Estimates, from a fitted model

Columns: ML-estimated band gap energy [eV]; ML-estimated shear modulus [GPa]; ML-estimated Debye temperature Θ_D [kelvin]; ML-estimated bulk modulus B [GPa]
AgAl0.6Ga0.4SSe: 2.64 19 230 60
ZnK2Ge3Te8: 1.10 9 150 17.3
EuNb2ZrO8: 2.74 64 440 150
thallium lithium gallium oxide Tl0.02Li0.98GaO2: 5.24 49 530 91
In1.9Ga0.7Rh5.3Se6: 0.72 39 250 98
Rb2LaP2ClO7: 6.76 23 320 43.9
CdBrCl: 5.03 11 160 21.9
KHSe: 3.71 6.7 170 14.0
Sm5IO7: 4.37 48 320 106
Mn3P0.04V1.96O8: 2.06 43 460 112
AgSe1.88S0.12: 1.23 11 150 36.5
MgLiPS4: 3.48 20 350 37.9
bismuth selenide chloride (BiSeCl): 1.52 13 150 30.0
Sb0.08Se0.92O2: 3.44 15 240 29.1
rubidium lutetium copper selenide RbLu2Cu3Se5: 1.70 26 210 48.5
zinc manganese telluride Zn0.89Mn0.11Te: 2.28 21 210 47.6
Mo0.42O4W0.58Zn: 3.35 41 350 118
Mn0.05AlMg0.95PO5 (P21/c): 6.62 50 620 104
Cs2NaLa0.99Pr0.01Cl6: 6.86 10 180 19.2
Cd0.01Mg0.99O: 7.37 130 910 161
FeLiN2O7: 2.67 22 390 39.0
YTlSe2: 1.54 24 190 42.0
sodium cobalt niobium oxide Na0.98Co0.02NbO3 (R3c): 3.09 53 480 123
BaSr0.94Ca0.06S2O8: 8.14 26 350 58